Estimates, from a fitted model

Columns: ML-estimated highest Raman-active frequency [cm-1]; ML-estimated volume per atom [Å³ per atom]; ML-estimated enthalpy of formation from the elements [eV per atom]
potassium yttrium selenide KYSe2, 198 28.6 -2.02
K2Er3Au2Br9Cl8, 332 30.7 -1.60
calcium strontium oxide CaSr4O5, 376 16.33 -3.11
lithium silver platinum oxide LiAg3Pt2O6, 633 12.66 -0.64
K2Be0.2Ca0.8C2O6, 1490 13.70 -2.22
praseodymium chromium carbide Pr2Cr2C3, 780 14.51 -0.36
palladium nitride PdN2, 1139 10.27 0.36
GaAs0.9Sb0.1, 270 23.2 -0.38
Ti2PRhO8, 1065 11.82 -2.57
LiNi0.4Al0.04Ga0.06Co0.5O2, 645 8.59 -1.77
barium titanium zinc oxide Ba2Ti2ZnO7, 795 14.23 -3.14
gallium tungsten selenide Ga2WSe6, 334 25.6 -0.53
Sm3Cs4BF16, 721 18.21 -3.78
Ni2Sc0.7Cr0.3SbO6, 744 10.53 -1.97
rhombohedral ZrNH (R-3m), 1244 10.42 -1.28
RhBr3, 247 25.5 -0.59